SnLi8As4 (space group Fd-3m), temp. 300 K
functional: ML-r2SCAN+rVV10
tunnelling percent of conductivity: 15

TiVCu4In2 (space group Cm)
functional: ML-r²SCAN
unscreened plasma energy of free electrons: 2.6 eV

Mn9Ti3Sb8Te4 (space group C2/m)
functional: ML-r2SCAN+rVV10
reflectance (550 nm): 46 %

Mg5CoAg6Sn4 (space group P1)
functional: ML-r²SCAN
permittivity at 633 nm (ε2): 22